Estimates for ideal, clean interfaces

film of Pm-3m VTc(110) on Pnma TiSi(110) / surrogate r2SCAN+rVV10 / interfacial work of separation 4.27 J/m^2
film of P6_3/mmc V2GaC(10-10) on Pnma BaCeO3(001) / surrogate r2SCAN+rVV10 (remark: this method failed a lab check: work of separation) / interfacial work of separation 1.42 J/m^2
film of Pbam Ru5Si3(100) on Pnma NiSi(111) / surrogate r2SCAN+rVV10 / interfacial work of separation 4.46 J/m^2
I4/m Ti5Se4(110) on I41/amd TaBO4(110) / surrogate r2SCAN+rVV10 (remark: this method failed a lab check: work of separation) / interfacial work of separation 0.78 J/m^2
film of P6/mmm LaZn5(10-10) on R-3m Ba2NF(10-14) / surrogate r2SCAN+rVV10 (remark: this method failed a lab check: work of separation) / interfacial work of separation 1.49 J/m^2
film of P6_3/mmc Ti3Al(0001) on R-3c InF3(0001) / surrogate r2SCAN+rVV10 (remark: this method failed a lab check: work of separation) / interfacial work of separation 3.13 J/m^2
film of Pm-3m TbHg(110) on Pm-3n Nb3Sn(110) / surrogate r2SCAN+rVV10 / interfacial work of separation 3.08 J/m^2
film of P6/mmm LaCu2(10-11) on Fm-3m TaC(100) / surrogate r2SCAN+rVV10 / interfacial work of separation 2.05 J/m^2
Ce(001)–B-ended W2B(001) (CuAl2 type) interface / surrogate r2SCAN+rVV10 (remark: this method has passed no lab check, and failed one on pairs that react) / interfacial work of separation 3.69 J/m^2
Cmcm ScGe2(021) on Pm-3m CoGa(110) / surrogate r2SCAN+rVV10 / interfacial work of separation 2.49 J/m^2
film of Pm-3m NbO(100) on P-31m CdAs2O6(10-12) / surrogate r2SCAN+rVV10 (remark: this method failed a lab check: work of separation) / interfacial work of separation 3.42 J/m^2
film of Fm-3m Al(110) on Fm-3m MnSe(100) / surrogate r2SCAN+rVV10 (remark: this method failed a lab check: work of separation) / interfacial work of separation 0.89 J/m^2
film of Fm-3m Rh2P(100) on Fm-3m YSe(100) / surrogate r2SCAN+rVV10 / interfacial work of separation 2.97 J/m^2
film of F-43m AlP(100) on P-31m SrSb2O6(10-12) / surrogate r2SCAN+rVV10 / interfacial work of separation 2.64 J/m^2
film of I-42m V3S(110) on I-43m Pd16S7(110) / surrogate r2SCAN+rVV10 / interfacial work of separation 3.09 J/m^2
film of Fm-3m Au(100) on R-3m MoB2(10-11) / surrogate r2SCAN+rVV10 / interfacial work of separation 3.18 J/m^2
film of Pm-3m ScPt3(100) on I4/mcm SrS2(112) / surrogate r2SCAN+rVV10 (remark: this method failed a lab check: work of separation) / interfacial work of separation 1.88 J/m^2
P63/mmc Hf(10-10) on P-31m SrSb2O6(10-11) / surrogate r2SCAN+rVV10 (remark: this method failed a lab check: work of separation) / interfacial work of separation 4.22 J/m^2
Cu3Au(111) on Mo-ended MoB2(0001) (rhombohedral MoB2 structure) / surrogate r2SCAN+rVV10 (remark: this method has passed no lab check, and failed one on pairs that react) / interfacial work of separation 3.82 J/m^2
film of P-3m1 HfTe2(0001) on Pm-3n Mo3Ge(110) / surrogate r2SCAN+rVV10 / interfacial work of separation 1.89 J/m^2
film of R-3m RbSmS2(10-14) on Pnma P2O5(100) / surrogate r2SCAN+rVV10 / interfacial work of separation 0.32 J/m^2
film of R-3m NaInS2(10-14) on F-43m AlP(100) / surrogate r2SCAN+rVV10 / interfacial work of separation 1.06 J/m^2
film of I4/mcm Ta2B(101) on Fm-3m Ca(100) / surrogate r2SCAN+rVV10 / interfacial work of separation 2.3 J/m^2
film of P2_12_12 Pd7Se4(010) on Pm-3m Ti3AlC(110) / surrogate r2SCAN+rVV10 / interfacial work of separation 4.9 J/m^2
film of P4_2/nmc Nb4O5(201) on Fm-3m Ac(111) / surrogate r2SCAN+rVV10 / interfacial work of separation 2.34 J/m^2
film of I4_1/amd HfSiO4(100) on Pnnm CaBr2(010) / surrogate r2SCAN+rVV10 / interfacial work of separation 0.56 J/m^2
Im-3m W(100) on Pm-3m TmAu(100) / surrogate r2SCAN+rVV10 / interfacial work of separation 3.72 J/m^2
P-3m1 NiTe2(0001) on Fm-3m CoSi2(111) / surrogate r2SCAN+rVV10 / interfacial work of separation 1.36 J/m^2
Mg(0001)–Sr-ended SrHfO3(101) (orthorhombic perovskite type) interface / surrogate r2SCAN+rVV10 (remark: this method failed a lab check: a work of adhesion's change between two substrates) / interfacial work of separation 0.75 J/m^2
RuAl(110)–MgB2(10−11) (aluminium diboride type) interface / surrogate r2SCAN+rVV10 (remark: this method has passed no lab check, and failed one on pairs that react) / interfacial work of separation 3.57 J/m^2
I4/mmm NbGa3(101) on P4/mmm CoPt(101) / surrogate r2SCAN+rVV10 / interfacial work of separation 3.59 J/m^2
Cmcm TaB(010) on Fm-3m SrCl2(110) / surrogate r2SCAN+rVV10 (remark: this method failed a lab check: work of separation) / interfacial work of separation 0.94 J/m^2